A fitted model's guesses for materials that may not exist (not first-principles results).

ML-r²SCAN+rVV10 run on trigonal MgAl2C2 (10-11) with a tetragonal ZrAl3 (001) overlayer (remark: this method failed a lab check) finished: W_sep = 1.69 J/m²
ML-r²SCAN+rVV10 run on hexagonal InN (0001)A with a face-centered cubic Pb (111) overlayer (remark: this method failed a lab check) finished: W_sep = 1.77 J/m²
ML-r²SCAN+rVV10 run on orthorhombic SrZrO3 (101) with a cubic K2PdCl6 (110) overlayer (remark: this method failed a lab check) finished: W_sep = 0.54 J/m²
ML-r²SCAN+rVV10 run on I4/mmm Ca4As2O(001) on I-43d Cu15Si4(100) (remark: this method failed a lab check) finished: W_sep = 1.59 J/m²
ML-r²SCAN+rVV10 run on cubic TiN (100) with a cation-ordered rock-salt Li3NbO4 (110) overlayer (remark: this method failed a lab check) finished: W_sep = 1.13 J/m²
ML-r²SCAN+rVV10 run on cubic SrTiO3 (100) with a trigonal TiSe2 (0001) overlayer (remark: this method failed a lab check) finished: W_sep = 0.46 J/m²
ML-r²SCAN+rVV10 run on cubic PtP2 (100) with a face-centered cubic Rh (111) overlayer (remark: this method failed a lab check) finished: W_sep = 3.79 J/m²
ML-r²SCAN+rVV10 run on hexagonal BN (0001) with a hexagonal Nb4AlC3 (0001) overlayer, fit 2 (remark: this method failed a lab check) finished: W_sep = 0.76 J/m²
ML-r²SCAN+rVV10 run on tetragonal SnO2 (101) with an orthorhombic CaB2O4 (001) overlayer (remark: this method failed a lab check) finished: W_sep = 1.04 J/m²
ML-r²SCAN+rVV10 run on matlockite-type BaHBr (001) with a tetragonal Pd4Se (001) overlayer (remark: this method failed a lab check) finished: W_sep = 0.97 J/m²
ML-r²SCAN+rVV10 run on F-43m NdPdBi(110) on P31c Si3N4(10-10) (remark: this method failed a lab check) finished: W_sep = 2.13 J/m²
ML-r²SCAN+rVV10 run on P63/mmc Co(10-10) on Fd-3m Si(100), fit 2 (remark: this method failed a lab check) finished: W_sep = 3.61 J/m²